Surrogate-model predictions

Compound & Symmetry & System & Functional & Remark & Result \\
\hline
4H-SiC & - & N in place of one Si atom paired with a P atom occupying a C site & ML-HSE06 & shallow levels aren't counted & transition level for +2/+1 relative to the VBM 1.14 eV \\
monoclinic HfO2 & P21/c & W-on-Hf substitution in the first coordination shell of one Cu atom in an interstitial position & ML-HSE06 & - & binding energy (positive if they attract) (W_Hf(+2) + Cu_i(+2) → W_Hf–Cu_i(+4)) -0.71 eV \\